| compound | space group | case | method | remark | result |
|---|---|---|---|---|---|
| ZnS<sub>1−x</sub>Se<sub>x</sub> (x = 0.875)–Al<sub>0.125</sub>Ga<sub>0.875</sub>P<sub>0.5</sub>Sb<sub>0.5</sub> heterointerface, pseudomorphic on In<sub>0.0625</sub>Ga<sub>0.9375</sub>As(001) | - | - | ML-HSE06 + SOC | this method failed a lab check | hole barrier from the first layer into the second -1.29 eV |
| AgInTeSe | Cc | Ag-site Sr | ML-r²SCAN+rVV10 with HSE06 band edges | further charges may be stable | transition level above valence band (+1/0) 0.91 eV |